Machine-learning estimates, not calculations

- ZnTe, -1 state of the P interstitial, zinc-blende: ML-predicted HSE06 migration barrier 0.72 eV
- β-Si3N4, complex of Ge at a Si site and a Sr atom occupying a Si site: ML-estimated HSE06 neutral-state association energy 0.26 eV
- diamond, S on the C sublattice immediately neighbouring Te on the C sublattice: ML-predicted HSE06 fixed-charge binding energy for S_C(0) + Te_C(0) → S_C–Te_C(0) 2.71 eV
- HfZrO4 in Pc, N_int in charge state +1, ordered ferroelectric: estimated r2SCAN migration enthalpy 1.26 eV
- sapphire (Al2O3), single Ca atom replacing Al next to the Zn-on-Al substitution: ML-HSE06 fixed-charge binding energy (q = 0) 0.58 eV
- 2H-WS2, 1NN complex of the Mn-on-W substitution with one H atom in an interstitial position: estimated HSE06 fixed-charge binding energy (q = +1) 0.27 eV
- wurtzite ZnO, interstitial H atoms in the -1 charge state: estimated HSE06 migration barrier 1.02 eV
- 2H-WSe2, Ta replacing a W atom beside In substituting for W: ML-predicted HSE06 (remark: shallow levels aren't counted) thermodynamic charge transition level (-2/-3) from the valence band 1 eV
- monoclinic ZrO2, nearest-neighbour configuration of one In atom in place of a host Zr atom and the Na-on-Zr substitution: surrogate HSE06 (remark: shallow levels aren't counted) ε(-1/-2) referenced to the valence band edge 1.11 eV
- zircon (ZrSiO4), complex of strontium at a zirconium site and a zinc atom occupying a zirconium site: ML-HSE06 (remark: shallow levels aren't counted) -3/-4 level relative to the VBM 2.22 eV
- monoclinic HfO2, Co interstitial directly beside the Co_i defect: surrogate HSE06 association energy for Co_i(0) + Co_i(0) → Co_i–Co_i(0) 0.4 eV
- bulk hexagonal BN, complex of arsenic in place of one nitrogen atom and iodine substituting for nitrogen: surrogate HSE06 (remark: shallow levels aren't counted) +2/+1 ionization level above the VBM 3.22 eV
- CaF2 in Fm-3m, Lu occupying one Ca site directly beside a single La atom replacing Ca: surrogate HSE06 (remark: shallow levels aren't counted) position of the +2/0 level above the VBM 8.32 eV
- silicon, S replacing a Si atom paired with a Na_i interstitial: estimated HSE06 binding energy for all-neutral constituents 0.78 eV
- InP in F-43m, Ti interstitial in the 0 charge state, zinc-blende: ML-r2SCAN rate-limiting migration barrier 1.22 eV
- cuprite Cu2O, interstitial Br carrying total charge +3: ML-estimated r2SCAN migration barrier 0.85 eV
- wurtzite GaN in P63mc, first-neighbour pair formed by Y on the Ga sublattice and a single N vacancy: estimated HSE06 (remark: shallow levels aren't counted) transition level above valence band (+2/+1) 0.49 eV
- anatase (TiO2), As_Ti substitution next to the O vacancy: surrogate HSE06 binding energy (positive if they attract) (between neutral defects) 1.26 eV
- rhombohedral LaAlO3 in R-3c, complex of a Ga_La substitution and rhenium in place of one aluminum atom: ML-HSE06 binding energy (positive if they attract) (between neutral defects) 0.53 eV
- quartz-type GeO2, nearest-neighbor pair of S substituting for O and P replacing a Ge atom: surrogate HSE06 (remark: shallow levels aren't counted) +3/+1 level relative to the VBM 0.73 eV
- zinc-blende BAs, Mg at a B site paired with the As vacancy: ML-predicted HSE06 binding energy (positive if they attract) (Mg_B(-1) + v_As(+1) → Mg_B–v_As(0)) 2.26 eV
- zinc-blende SiGe, nearest-neighbor pair of a Si vacancy and a Mn_Si substitution, an ordered alloy: surrogate HSE06 (remark: shallow levels aren't counted) E(+1/0) − E_VBM 0.07 eV
- hafnon, HfSiO4, complex of a La atom occupying a Hf site and Mg replacing a Hf atom: estimated HSE06 (remark: shallow levels aren't counted) location of ε(-1/-2) above the valence band edge 1.41 eV
- zinc-blende GaAs in F-43m, carbon substituting for arsenic next to substitutional calcium on the gallium sublattice: estimated HSE06 pair binding energy for a Fermi level at the valence band's top -0.04 eV
- α-quartz SiO2, first-neighbour pair formed by F occupying one O site and I on the O sublattice: ML-estimated HSE06 pair binding energy at total charge +2 -0.3 eV
- litharge-type SnO, complex of the Sb_Sn substitutional defect and K occupying one Sn site at nearest-neighbour separation: ML-HSE06 binding energy of the neutral pair 0.86 eV
- hexagonal La2O3 in P-3m1, nearest-neighbour pair of an interstitial Cr atom and I at a site normally held by O: estimated HSE06 binding energy (positive if they attract) (between neutral defects) 0.81 eV
- zinc-blende GaP, complex of a Fe atom occupying a Ga site and an extra, interstitial Li atom: ML-HSE06 (remark: shallow levels aren't counted) +1/0 level relative to the VBM 0.37 eV
- wurtzite AlN in P63mc, Mn at a site normally held by Al paired with P on the Al sublattice at nearest-neighbour distance: surrogate HSE06 (remark: shallow levels aren't counted) transition level for -1/-2 relative to the VBM 5.36 eV
- crystalline InGaZnO4, with Ga and Zn ordered in rows, substitutional phosphorus on the oxygen sublattice next to yttrium on the indium site: surrogate HSE06 binding energy of the pair in charge state +5 0.08 eV
- Si2N2O in Cmc21, Mg on Si's site next to interstitial Na: ML-estimated HSE06 binding energy of the neutral pair 5.99 eV
- rutile SnO2, substitutional B on the Sn site adjacent to Na at an interstitial site: ML-predicted HSE06 neutral-state association energy 2.99 eV